Learned estimates of DFT results (not calculations).

Calculations on Ta3Y on amorphous Al2O3 with ML-r²SCAN (remark: a learned potential made the glass; this method failed a lab check) yield an effective work function of 3.4 eV.
Calculations on Al₃La deposited on a-HfO₂, with 2 interfacial O atoms per nm² with ML-r²SCAN (remark: a learned potential made the glass; this method failed a lab check) yield an effective work function of 3.5 eV.